Neural-network predictions for real and hypothetical materials.

| Crystal | Symmetry | Case | Theory | Result |
|---|---|---|---|---|
| rhombohedral InSe (0001) surface | R3m, #160 | - | ML-r2SCAN | energy of oxygen adsorption with the regularized-restored SCAN (r²SCAN) functional 2.6 eV |
| tetragonal Ba5OSe4 (100) surface | I4, #79 | - | ML-r2SCAN | energy of adsorption of NH3 (r²SCAN meta-GGA) -0.8 eV |
| orthorhombic Fe7RhGe12 (011) surface | P21212, #18 | - | ML-RPBE | RPBE-calculated adsorption energy E_ads for OH -0.3 eV |
| rhombohedral C3Te4 (0001) surface | R-3, #148 | - | ML-RPBE | RPBE adsorption energy of O 1.7 eV |
| hexagonal Er2Co12P7 (11-21) surface | P-6, #174 | - | ML-r2SCAN | energy of sulfur adsorption with the regularized-restored SCAN (r²SCAN) functional -2.5 eV |
| TaNb8MoC8 | Imm2 | (010) surface | ML-RPBE | RPBE adsorption energy of H -0.3 eV |
| rhombohedral Sc5Hf2N7 (10-17) surface | R-3m, #166 | - | an ML model of the study of adsorption in HSE06 (starting from r2SCAN's structures) | HSE06 adsorption energy of S -1.3 eV |
| orthorhombic ordered Ba0.5Ca0.5Au (001) surface | Pmmn, #59 | - | ML-RPBE | RPBE adsorption energy of N 0.7 eV |